ML-r2SCAN predicts that the SbPt–amorphous hafnium silicate interface (remark: a learned potential made the glass; this method failed a lab check) has an effective metal work function of 4.80 eV.
ML-r2SCAN gives the Zr3Al–amorphous hafnium oxide interface (remark: a learned potential made the glass; this method failed a lab check) an effective metal work function of 3.50 eV.
ML-r2SCAN gives the Cu3Ca–amorphous silica interface (remark: a learned potential made the glass; this method failed a lab check) an effective metal work function of 3.14 eV.
ML-r2SCAN gives the AlLu–amorphous silica interface (remark: a learned potential made the glass; this method failed a lab check) an effective metal work function of 3.43 eV.